Estimates, from a fitted model

For each compound: ML-estimated band gap E_g [electron volts]; ML-estimated θ_D [K]
Nb2PdO6 1.74 442
CoP2C16Br4 2.82 192
Al1.95Fe0.05O3 5.05 947
K2Hf3Tl12In4S19 1.91 162
Na0.95Li0.05Sb3F10 5.04 223
Al0.45Hg0.27Sb0.73Te0.55 0.84 181
SrKF3 10.26 336
AuSbP2S6 1.82 200